Surrogate-model predictions

ML-r2SCAN gives diffusing N interstitials with charge -2 in AlAs [F-43m] (zinc-blende) a migration barrier of 1.58 eV. ML-HSE06 predicts that a Be atom at an interstitial site paired with a N interstitial in baddeleyite-type HfO2 has a binding energy (positive if they attract) (Be_i(+2) + N_i(-1) → Be_i–N_i(+1)) of 1.43 eV. estimated HSE06 predicts that the F_O-Sc_Al pair in theta-Al2O3 has a fixed-charge binding energy (q = -1) of 0.96 eV. ML-HSE06 gives Ru in interstitial configuration in charge state +1 in InP (zinc-blende) an energy barrier for diffusion (excluding formation) of 0.91 eV.